Estimates for ideal, clean interfaces

| formula | theory | remark | result |
|---|---|---|---|
| P63/mmc Os(10-11) on P63/mmc Dy(10-10) | estimated r2SCAN+rVV10 | - | work of interfacial separation 4.21 J/m2 |
| Fm-3m HoTe(100) on P63/mmc Re(10-11) | estimated r2SCAN+rVV10 | - | work of interfacial separation 2.47 J/m2 |
| body-centered cubic Nb(110) grown on orthorhombic Ag2O3(110) | estimated r2SCAN+rVV10 | this method failed a lab check: work of separation | work of interfacial separation 7.55 J/m2 |
| Ru(0001)/β-gallia-structured Al2O3(100) interface | estimated r2SCAN+rVV10 | this method failed a lab check: a work of adhesion's change between two substrates | work of separation (WoS) 0.8 J/m2 |
| B2 SmRh(110) grown on rhombohedral GeTe(11-20) | estimated r2SCAN+rVV10 | this method failed a lab check: work of separation | work of interfacial separation 1.81 J/m2 |
| tetragonal CuAl2(211) grown on B2 LiTl(100) | estimated r2SCAN+rVV10 | - | work of interfacial separation 1.45 J/m2 |
| P63/mmc Mg(0001) on Fm-3m Pd(110) | estimated r2SCAN+rVV10 | - | work of interfacial separation 3.85 J/m2 |
| hexagonal PtSb(10-11) grown on body-centered cubic Li(110) | estimated r2SCAN+rVV10 | - | work of interfacial separation 2.38 J/m2 |
| cubic CeO2(111) grown on trigonal CaI2(0001) | estimated r2SCAN+rVV10 | - | work of interfacial separation 0.24 J/m2 |
| Sn(100)/Ca-terminated CaZrO3(010) interface | estimated r2SCAN+rVV10 | this method failed a lab check: a work of adhesion's change between two substrates | work of separation (WoS) 0.69 J/m2 |
| CuPd(110) on TiSi2(001) (C49 structure) | estimated r2SCAN+rVV10 | this method has passed no lab check, and failed one on pairs that react | work of separation (WoS) 3.7 J/m2 |
| P-3m1 PtS2(0001) on F-43m BP(110) | estimated r2SCAN+rVV10 | - | work of interfacial separation 0.3 J/m2 |
| rhombohedral Bi4Se3(0001) grown on face-centered cubic Al(100) | estimated r2SCAN+rVV10 | - | work of interfacial separation 0.64 J/m2 |
| Fddd TiSi2(001) on Fd-3m LaRh2(111) | estimated r2SCAN+rVV10 | - | work of interfacial separation 3.02 J/m2 |
| hexagonal LaGa2(0001) grown on α-Tl(0001) | estimated r2SCAN+rVV10 | - | work of interfacial separation 1.75 J/m2 |
| Ba(110)/MoSi2(001) interface | estimated r2SCAN+rVV10 | this method has passed no lab check, and failed one on pairs that react | work of separation (WoS) 2.17 J/m2 |
| B2 LiTl(110) grown on cubic V3Sb(100) | estimated r2SCAN+rVV10 | - | work of interfacial separation 2.01 J/m2 |
| 3C-Ag(111) grown on cubic NiAl(111) | estimated r2SCAN+rVV10 | - | work of interfacial separation 2.44 J/m2 |
| monoclinic Pd5B2(100) grown on γ-Ni(110) | estimated r2SCAN+rVV10 | - | work of interfacial separation 3.85 J/m2 |
| tetragonal Ti2N(110) grown on cubic Mo3Ge(111) | estimated r2SCAN+rVV10 | - | work of interfacial separation 4.72 J/m2 |
| orthorhombic V6Si5(010) grown on cubic CaO(100) | estimated r2SCAN+rVV10 | this method failed a lab check: work of separation | work of interfacial separation 0.98 J/m2 |
| hexagonal YSF(0001) grown on trigonal Mg3Sb2(10-11) | estimated r2SCAN+rVV10 | - | work of interfacial separation 0.78 J/m2 |
| 413 MAX phase AlTi4N3(0001) grown on cubic LaSb(100) | estimated r2SCAN+rVV10 | - | work of interfacial separation 2.34 J/m2 |
| CrSi2-type TaGe2(10-11) grown on hexagonal SrAg5(11-21) | estimated r2SCAN+rVV10 | - | work of interfacial separation 1.86 J/m2 |
| Fm-3m RbI(100) on P43212 SiO2(001) | estimated r2SCAN+rVV10 | - | work of interfacial separation 0.98 J/m2 |
| Sc(0001)/ZnWO4(010) interface | estimated r2SCAN+rVV10 | this method failed a lab check: a work of adhesion's change between two substrates | work of separation (WoS) 3.27 J/m2 |
| orthorhombic TlF3(010) grown on hexagonal ZnO(10-10) | estimated r2SCAN+rVV10 | - | work of interfacial separation 0.98 J/m2 |
| cubic Mo3Ga(100) grown on cubic NiMnSb(111) | estimated r2SCAN+rVV10 | - | work of interfacial separation 3.8 J/m2 |
| Pm-3m YZn(110) on P63/mmc MoSe2(0001) | estimated r2SCAN+rVV10 | this method failed a lab check: work of separation | work of interfacial separation 1.1 J/m2 |
| hexagonal Ti(10-10) grown on cubic CaS(100) | estimated r2SCAN+rVV10 | this method failed a lab check: work of separation | work of interfacial separation 1.37 J/m2 |
| P63/mmc NiSb(10-11) on P4/nmm SrHBr(001) | estimated r2SCAN+rVV10 | this method failed a lab check: work of separation | work of interfacial separation 0.45 J/m2 |
| orthorhombic RuB2(100) grown on cubic Rb2S(111) | estimated r2SCAN+rVV10 | this method failed a lab check: work of separation | work of interfacial separation 0.68 J/m2 |